# A fitted model's guesses for known or invented materials (not simulated directly)

With ML-r2SCAN+rVV10, we obtain for the Sn-ended Ti2SnC(0001)–Ir(111) interface (remark: this method failed a lab check) an ideal work of separation (W_sep) of 3.39 J/m². With ML-r2SCAN+rVV10, we obtain for the LiF(110)–Re(0001) interface (remark: this method failed a lab check) an ideal work of separation (W_sep) of 0.60 J/m². Calculations on the MgSiN2(010)–Sc(0001) interface with ML-r2SCAN+rVV10 (remark: this method failed a lab check) yield an ideal work of separation (W_sep) of 2.84 J/m². Calculations on the K-ended KMgF3(001)–NiAl(110) interface with ML-r2SCAN+rVV10 (remark: this method failed a lab check) yield an ideal work of separation (W_sep) of 0.35 J/m². Calculations on the TeO2(101)–Rh(111) interface with ML-r2SCAN+rVV10 (remark: this method failed a lab check) yield an ideal work of separation (W_sep) of 1.20 J/m². With ML-r2SCAN+rVV10, we obtain for the NiSi2(111)–Cr(110) interface (remark: this method failed a lab check) an ideal work of separation (W_sep) of 3.51 J/m². With ML-r2SCAN+rVV10, we obtain for the tetragonal zirconia-type ZrO2(101)–Os(0001) interface (remark: this method failed a lab check) an ideal work of separation (W_sep) of 1.57 J/m². Calculations on the LaOBr(001)–Tl(0001) interface with ML-r2SCAN+rVV10 (remark: this method failed a lab check) yield an ideal work of separation (W_sep) of 0.26 J/m². With ML-r2SCAN+rVV10, we obtain for the Si-ended RuSi(111)–Pt(111) interface (remark: this method failed a lab check) an ideal work of separation (W_sep) of 3.79 J/m². With ML-r2SCAN+rVV10, we obtain for Au(111) on Ta2Si(101) (CuAl2 structure) (remark: this method failed a lab check) an ideal work of separation (W_sep) of 3.32 J/m². Calculations on the ZrO2-ended BaZrO3(001)–Pt3Sn(111) interface with ML-r2SCAN+rVV10 (remark: this method failed a lab check) yield an ideal work of separation (W_sep) of 1.17 J/m². Calculations on the WO3(−101)–W(110) interface with ML-r2SCAN+rVV10 (remark: this method failed a lab check) yield an ideal work of separation (W_sep) of 1.60 J/m². With ML-r2SCAN+rVV10, we obtain for the Zr-ended Zr2SnC(0001)–Tl(0001) interface (remark: this method failed a lab check) an ideal work of separation (W_sep) of 2.38 J/m². Calculations on the NiSi2(111)–Ga(010) interface with ML-r2SCAN+rVV10 (remark: this method failed a lab check) yield an ideal work of separation (W_sep) of 1.94 J/m². Calculations on the TiSi-ended Ti5Si3(10−11)–CuZn(110) interface with ML-r2SCAN+rVV10 (remark: this method failed a lab check) yield an ideal work of separation (W_sep) of 2.95 J/m². Calculations on the LaGaO3(120)–Fe(110) interface with ML-r2SCAN+rVV10 (remark: this method failed a lab check) yield an ideal work of separation (W_sep) of 1.86 J/m².